# Surrogate-model predictions for known or invented materials (not simulated directly)

compound; symmetry; functional; r²SCAN bandgap including SOC [eV]
YPd2F11; P-1; ML-r2SCAN+SOC; 1.78